# Predictions of a model fitted to DFT for real and hypothetical materials

| compound | space group | theory | work function φ [eV] |
|---|---|---|---|
| Zr$_4$NiZn(0 0 1) surface | I422, no. 97 | ML-r²SCAN | 4.01 |
| Mg8IrBi2(111) slab | No. 12 | ML-r²SCAN | 3.46 |